Formula & Symmetry & Case & Functional & Remark & Transition level above valence band (+1/0) [eV] \\
\hline
As4K4Sn3Te & Pc & point defect As_{Sn} & ML-r2SCAN with HSE06 band edges & further charges may be stable & 0.8 \\
MgSe2O5 & Pbcn & O vacancy & ML-hybrid DFT (HSE06) & further charges may be stable & 1.6 \\